Approximate values: calculated results with some random noise added.

The predicted E_seg per defect for a Σ5 (310) CSL boundary in Ir with S-for-Ir substitution at the large-volume site, using approximate r2SCAN (VASP, on a learned potential's structure, cutoff ev: 450, mesh ang: 32), is -2.92 eV.
With approximate HSE06 hybrid DFT, the migration barrier E_m in the [0 0 1] direction for Ge migration by the interstitial mechanism in Si3N4 (P63/m, β-phase, charge 0) is 0.27 eV.
For the (+/0) charge transition level above the VBM of Be on Si's site next to S on C's site in 4H-SiC (P63mc), approximate r2SCAN meta-GGA yields -0.43 eV.
Method: approximate HSE06 hybrid DFT; property: E_b ((Al_Ge-Hᵢ)⁺ from Al_Ge⁰ + Hᵢ⁺, positive if bound); structure: H at an interstitial site paired with Ge-site Al in α-quartz GeO₂; value: 0.5 eV.
Within approximate r2SCAN (Ansatz, on a learned potential's structure, coarse mesh), the E_seg per defect for the second configuration of the Cu Σ27(115) GB with interstitial S at site 3 comes to -0.4 eV.
What does approximate r2SCAN+rVV10 with HSE06 band edges give for the p-type Schottky barrier of an orthorhombic Cr₃C₂(001) contact on orthorhombic Ag₂O₃(010) (remark: this method failed a lab check: a barrier's change between two metals on one substrate)? 1.6 eV.
Going by approximate HSE06+SOC, the shift in the Schottky barrier for electrons for the Sn dopant occupying Si site 2 in plane 1 of an amorphous Ti₀.₅₀Si₀.₅₀ contact to Si (2 Ti and 2 Si nearest neighbors, sample 10) should be 0.21 eV.
